Surrogate-model predictions

formula	space group	case	functional	remark	result
zinc-blende GaAs	-	Y on Ga's site next to interstitial N	ML-estimated HSE06	shallow levels aren't counted	ε(+1/0) referenced to the valence band edge 0.32 eV
monoclinic HfO2	P21/c	single Nb atom replacing Hf directly beside substitutional B on the Hf site	ML-predicted HSE06	shallow levels aren't counted	E(+1/0) − E_VBM 0.76 eV
C-type Y2O3	-	Si at an O site beside B substituting for Y	ML-estimated HSE06	-	equilibrium binding energy at the conduction band's bottom 1.23 eV
cubic BAs	F-43m	Al-on-B substitution paired with substitutional Mg on the B site at nearest-neighbour distance	surrogate HSE06	-	binding energy (positive if they attract) (between neutral defects) 0.04 eV
w-AlN	-	W substituting for Al immediately neighbouring a single Si atom replacing Al	surrogate HSE06	shallow levels aren't counted	ε(0/-1) referenced to the valence band edge 4.92 eV
wurtzite GaN	-	Mg-on-Ga substitution adjacent to a single La atom replacing Ga	ML-HSE06	-	binding energy in the neutral charge state 0.71 eV
rutile GeO2	-	complex of the Ge vacancy and an extra, interstitial Mn atom	surrogate HSE06	shallow levels aren't counted	transition level above valence band (+3/+2) 0.46 eV
β-Si3N4	-	Be occupying one Si site and one Hf atom in place of a host Si atom side by side	ML-predicted HSE06	shallow levels aren't counted	transition level above valence band (-1/-2) 1.54 eV
3C-SiC	-	Ge on Si's site next to Hf on C's site	ML-estimated HSE06	-	binding energy (positive if they attract) (between neutral defects) 0.07 eV
2H-WSe2	-	Ga on Se's site next to interstitial K	ML-estimated HSE06	-	binding energy (positive if they attract) (Ga_Se(0) + K_i(+1) → Ga_Se–K_i(+1)) 0.22 eV
tetragonal SrTiO3	I4/mcm	Ta-on-Sr substitution directly beside the Fe-on-Ti substitution	ML-estimated HSE06	-	binding energy of the complex formed via Fe_Ti(+1) + Ta_Sr(+3) → Fe_Ti–Ta_Sr(+4) -0.03 eV
C	Fd-3m	Zn on the C site next to a Cr atom at an interstitial site	ML-HSE06	-	binding energy for all-neutral constituents 7.03 eV
sphalerite-type CdTe	-	1NN complex of F occupying one Te site with substitutional C on the Te site	ML-HSE06	-	binding energy of the -1 complex 0.71 eV
hexagonal La2O3	P-3m1	Li atom at an interstitial site beside a Mg_La substitution	ML-predicted HSE06	-	neutral binding energy 4.91 eV
theta-Al2O3	-	Cd on Al's site next to Cd on Al's site	estimated HSE06	-	binding energy for all-neutral constituents 0.33 eV
Si2N2O	Cmc21	sulfur on the oxygen site beside sodium at a silicon site	ML-estimated HSE06	-	pair binding energy (Na_Si(-3) + S_O(0) → Na_Si–S_O(-3)) 0.78 eV
α-quartz SiO2	-	zinc atom occupying a silicon site paired with interstitial fluorine	ML-HSE06	shallow levels aren't counted	E_C − ε(-2/-3) 3.54 eV
TaN	-	S substituting Ta and migrating via a Ta vacancy, WC-type	ML-predicted r2SCAN	-	migration energy 3.73 eV
monoclinic Ga2O3	-	O monovacancy immediately neighbouring the Ga interstitial	ML-estimated HSE06	shallow levels aren't counted	transition level for +5/+3 relative to the VBM 1.47 eV
bulk hexagonal BN	-	antimony substituting for boron beside nitrogen substituting for boron	ML-HSE06	shallow levels aren't counted	position of the +2/+1 level above the VBM 2.05 eV
rhombohedral LaAlO3	R-3c	substitutional Zn on the La sublattice beside Ta substituting for La	ML-estimated HSE06	-	binding energy (positive if they attract) (Ta_La(+2) + Zn_La(0) → Ta_La–Zn_La(+2)) 0.42 eV
ZnS	-	Y_Zn-V_Zn pair in charge state -1, zinc-blende	surrogate HSE06	-	activation energy for migration 1.65 eV
silicon	-	1NN complex of a single Cl interstitial with Co at an interstitial site	ML-HSE06	-	complex binding energy, Cl_i(+1) + Co_i(+1) → Cl_i–Co_i(+2) 0.01 eV
monoclinic ZrO2	-	beryllium on the zirconium site next to germanium replacing a zirconium atom	ML-predicted HSE06	-	complex binding energy with E_F at the conduction band's bottom -0.17 eV